Estimates, from a fitted model

Columns: ML-estimated high-frequency permittivity; ML-estimated thermal conductivity [W/m·K]
Na9N0.53S3.47 (Pm-3m) = 3.43 2.5
CaCr₂CuP₂O₁₀ = 3.42 3.5
Rb₂ZnSe₂ = 3.81 1.0
NaMg2O5 = 2.53 4.8
K₉V₆Tm₃FeS₂₅ = 5.1 1.1
CdFe2S4 = 7.8 4.0
K4PtBr8 = 3.11 0.57
Al₀.₈Ga₀.₂N = 4.32 27
Cd₄Ge₂Sb₂Te₅Se₄ = 11.9 0.49
HgMo₂O₅ = 6.0 3.6
Mn₀.₉₅Ag₀.₀₅F₂ = 2.21 4.0
Pb₀.₁₂Sn₀.₈₈Te = 45.4 2.0
Rb₀.₉Cs₀.₁MnF₃ = 2.14 2.3
Ca₂GdNbO₆ = 4.38 2.0
NaAsSeI₂ = 6.1 0.46
Eu₂SeO₆ = 4.01 4.8
Sr₀.₂Eu₀.₈S = 5.4 2.4
Si₀.₀₁Ge₀.₉₉ = 16.2 19
LiSbGeO₅ = 3.21 5.0
TlBeSb = 16.7 4.2
Dy5AgS8 = 6.6 1.5
GeZnF6 (R-3) = 2.09 4.6
FeAs₂O₄ = 3.84 2.5
HoTiO3 = 4.32 3.1